# Approximate values from a learned model (not first-principles results)

MgS (R3m), F_S / ML-hybrid DFT (HSE06) (remark: further charges may be stable) / transition level above valence band (+1/0) 3.72 eV
PtAl2/AlN (10-10) metal-semiconductor junction / ML-r²SCAN with HSE06 band edges (remark: this method failed a lab check) / electron barrier 2.83 eV
V4Ti3C7(10-11) surface (R3) / ML-DFT (r2SCAN) / surface energy 2.47 J/m²
La2IrGe10 (Pbam) / ML-hybrid DFT (HSE06) / estimated band gap 0.00 eV